These calculated values have been blurred a little, so none is exact

4H-SiC, vacancy on the C site next to a V_C vacancy / approximate HSE06 / energy released by the reaction v_C(+1) + v_C(+2) → v_C–v_C(+3): -0.08 eV
zinc-blende InP, C_P-Zn_In pair / approximate HSE06 (remark: C_P–Zn_In(+2) can rearrange into a lower defect; the host may rearrange around C_P–Zn_In(+2)) / binding energy associated with C_P(-1) + Zn_In(-1) + 4 h⁺ → C_P–Zn_In(+2): 0.3 eV
baddeleyite-type HfO2, silicon at a hafnium site next to a tantalum atom occupying a hafnium site / approximate HSE06 / binding energy of the +1 complex: 0.5 eV
bixbyite Y2O3, Hf on Y's site next to interstitial H / approximate HSE06 / binding energy associated with Hf_Y(+1) + H_i(-1) → Hf_Y–H_i(0): -0.12 eV